# Estimates from a network trained on simulations (not first-principles results)

Chromium dissolved at low concentration in Cu in Fm-3m was studied in ML-r²SCAN, where its solution energy relative to the elemental solute equals 0.62 eV.